Estimated by a model fitted to DFT

According to estimated r2SCAN+rVV10, a Ta (100) (Im-3m)/Hf5Ge3 (10-10) (P63/mcm) stack has a work of separation of 4.3 J/m².
According to estimated r2SCAN+rVV10, a GdGaO3 (100) (Pnma)/SnTe (110) (Fm-3m) stack has a work of separation of 0.5 J/m².
At the estimated r2SCAN+rVV10 level, a Ni3S2 (10-11) (R32)/CaZn2As2 (10-11) (P-3m1) stack (remark: this method failed a lab check: work of separation) shows a work of separation of 0.9 J/m².
According to estimated r2SCAN+rVV10, a Mo3Si (110) (Pm-3n)/SrSn (010) (Cmcm) stack has a work of separation of 1.8 J/m².
At the estimated r2SCAN+rVV10 level, a TiB2 (0001) (P6/mmm)/Nb3Sn (100) (Pm-3n) stack shows a work of separation of 4.5 J/m².
According to estimated r2SCAN+rVV10, R-3m La2GeI2(0001) on P63mc BeO(10-10) has a work of separation of 0.3 J/m².
According to estimated r2SCAN+rVV10, an Ir3Ge7 (100) (Im-3m)/BiOF (001) (P4/nmm) stack (remark: this method failed a lab check: work of separation) has a work of separation of 0.5 J/m².
At the estimated r2SCAN+rVV10 level, a CaCrO4 (100) (I41/amd)/CaSnO3 (01-12) (R-3) stack shows a work of separation of 0.6 J/m².
According to estimated r2SCAN+rVV10, a ZrTe (10-11) (P-6m2)/RbLaO2 (0001) (R-3m) stack (remark: this method failed a lab check: work of separation) has a work of separation of 0.2 J/m².
According to estimated r2SCAN+rVV10, a Cu (111) coating on B-terminated MoB2 (0001) (remark: this method has passed no lab check, and failed one on pairs that react) has a work of separation of 3.2 J/m².
At the estimated r2SCAN+rVV10 level, a Li2O (111) (Fm-3m)/Rb2HgO2 (001) (I4/mmm) stack shows a work of separation of 0.3 J/m².
According to estimated r2SCAN+rVV10, P63/mmc Mg(10-10) on I-42d MgSiAs2(100) (remark: this method failed a lab check: work of separation) has a work of separation of 1.4 J/m².